Estimates, from a fitted model

For each compound: ML-estimated elastic constant C44 [gigapascals]; ML-estimated Debye temperature [kelvin]; ML-estimated polycrystalline Young's modulus [GPa]; ML-estimated formation enthalpy [eV per atom]
Sn5Eu is 26 180 52 -0.37
HgNd4S7 is 34 260 85 -2.02
InBa is 19 160 36.2 -0.51
Ta0.85Mo3.15 is 110 410 317 -0.12
NiYb2O4 is 65 370 168 -2.96
cubic In2.925Ca0.081Mg0.069Al1.9Si3S0.1O11.9 (Ia-3d) is 69 570 198 -2.77
Cd2Si is 33 270 83 0.02
Co0.15Mo0.85 is 90 420 300 0.02
NdVIn5 is 36 230 96 -0.29
La0.1Ce0.9 is 20 130 33.5 -0.09
Ta0.46Mo0.54 is 77 340 248 -0.19
Au5Pr2Br21 is 4.9 110 14.9 -0.74
NBr is 3.6 120 11.1 0.23
Pd2LaK4Cl15 is 8 170 17.9 -1.61